Output of a DFT surrogate for materials that may not exist (not calculations).

ML-r2SCAN with hybrid band edges run on GaN with an a-Ce0.7Ga0.3O1.85 overlayer (remark: a learned potential made the glass; this method failed a lab check) finished: conduction band offset (Ce0.7Ga0.3O1.85 relative to GaN) = 0.70 eV
ML-r2SCAN+rVV10 run on Ca(001) on Si3N4(10−10) (α-silicon nitride structure) (remark: this method failed a lab check) finished: work of separation = 2.57 J m⁻²
ML-r2SCAN+rVV10 run on CrMoSe2S2 (012) surface [Pmc21, orthorhombic] finished: specific surface energy = 0.94 J m⁻²
ML-r²SCAN run on BaSi6N8 [Imm2, orthorhombic], calculated at 300 K finished: κL (isotopically pure) = 23.8 W/(m K)
ML-r2SCAN on a learned potential's paths run on ZnV2O6 [C2/m], Zn migration by the vacancy mechanism, charge: 2, path: the easiest finished: Em = 0.68 eV
ML-r²SCAN run on Ba5NiO2 [C2/m, monoclinic] finished: incompressibility = 13.8 GPa
ML-r2SCAN+rVV10 run on C12H11FO4S [P-1] finished: effective mass of electrons = 6.4 m_e
an ML model of a dielectric-dependent hybrid+SOC run on β-(Al0.25Ga0.75)2O3/β-AlIn0.5Ga0.5O3 interface on β-In0.25Ga1.75O3(010) (remark: this method failed a lab check) finished: valence band offset (β-Al0.5Ga1.5O3 relative to β-AlIn0.5Ga0.5O3) = 0.16 eV